crystal & space group & theory & real permittivity ε′ at 633 nm \\
\hline
orthorhombic Ca2GeHfIn4 & Amm2 & ML-r2SCAN meta-GGA & 3.0 \\
Mg6IrZn5 & P2/m & ML-r2SCAN meta-GGA & -22.6 \\
trigonal Mg8Zn2Ni4BRu4 & P3m1 & ML-r2SCAN meta-GGA & -3.6 \\
trigonal Ni2GeAl & P-31m & ML-r2SCAN meta-GGA & -0.2 \\
orthorhombic SnTe5 & Cmcm & ML-r2SCAN+rVV10 & -3.6 \\
trigonal NiRuIr6 & P3m1 & ML-r2SCAN meta-GGA & -22.5 \\
monoclinic Ti2Mg3Ir2 & C2/m & ML-r2SCAN meta-GGA & 1.6 \\
Cr3Ni3Pd & Pm-3m & ML-r2SCAN meta-GGA & -2.6 \\
Sc5MnGa4 & P4/mmm & ML-r2SCAN meta-GGA & 0.7 \\
HfMgTaSi2B4 & P-4 & ML-r2SCAN meta-GGA & 7.6 \\
Ca2ReCoRh2Al2 & P-4m2 & ML-r2SCAN meta-GGA & -1.2 \\
tetragonal Zr3NbPd10Pt14 & P4/mmm & ML-r2SCAN meta-GGA & -2.7 \\
orthorhombic CaNb5 & Cmmm & ML-r2SCAN meta-GGA & -6.4 \\
monoclinic Ca4Hf2Ga9Sn4Rh7 & C2/m & ML-r2SCAN meta-GGA & -1.8 \\
orthorhombic Ca2PtCr3 & Pmm2 & ML-r2SCAN meta-GGA & 1.2 \\
MgPd4Au2Ge & P4/mmm & ML-r2SCAN meta-GGA & -8.3 \\
tetragonal Sc4Au3P & P4/mmm & ML-r2SCAN meta-GGA & -0.3 \\
SrCo3Si3Rh15 & P63/mmc & ML-r2SCAN meta-GGA & -10.3 \\
hexagonal InAg2 & P6_3/mmc & ML-r2SCAN meta-GGA & -22.1 \\
cubic SrCu2Bi & Fm-3m & ML-r2SCAN+rVV10 & 3.2 \\
hexagonal Ca2YZn4Cu3 & P6/mmm & ML-r2SCAN meta-GGA & -14.7 \\
tetragonal ScGa4Zn2 & I4/mmm & ML-r2SCAN meta-GGA & -9.5 \\
orthorhombic Na3YZrCu10Au2 & Cmcm & ML-r2SCAN meta-GGA & -8.5 \\
rhombohedral La3Mn8Ag & R3m & ML-r2SCAN meta-GGA & -4.4 \\
rhombohedral CuAu3Pd2Se8 & R3m & ML-r2SCAN meta-GGA & 0.5 \\
tetragonal Ba6Li4Ga3Rh2 & P4/mmm & ML-r2SCAN meta-GGA & -3.3 \\
tetragonal LaAgPdGe2 & I-4m2 & ML-r2SCAN meta-GGA & 1.1 \\
monoclinic Ba15Yb3Mg3Ga4Pd4 & P2/m & ML-r2SCAN meta-GGA & -4.0 \\
hexagonal Ho6FeSb2 & P-62m & ML-r2SCAN+rVV10 & 1.6 \\
cubic SrIrB & P2_13 & ML-r2SCAN meta-GGA & 7.7 \\
monoclinic BaPd2WAs & P2_1/m & ML-r2SCAN meta-GGA & 6.3 \\
hexagonal cobalt monoarsenide & P6_3/mmc & ML-r2SCAN meta-GGA & -3.8 \\